Machine-learning estimates, not calculations

Q: What does surrogate r2SCAN+rVV10 give for WC(112̄0) grown on Ge₂ON₂(110) (remark: this method failed a lab check: work of separation)?
A: The work of separation is 3.41 J/m².

Q: What does surrogate r2SCAN+rVV10 give for HoMg(100) grown on Ho(101̄0)?
A: The work of separation is 1.95 J/m².